Calculated results with some random noise added

{"compound": "m-hafnium(IV) oxide", "system": "O vacancy (VO)", "method": "approximate HSE06", "charge-state transition level (+1/0) referenced to the VBM [eV]": 4.18}
{"compound": "wurtzite gallium mononitride", "system": "Be replacing Ga neighboring Al replacing Ga (BeGa–AlGa)", "method": "approximate HSE06", "pair binding energy (energy released on pairing) for (Al(Ga)–Be(Ga))⁻¹ formed from Al(Ga)⁰ + Be(Ga)⁻¹ [eV]": 0.13}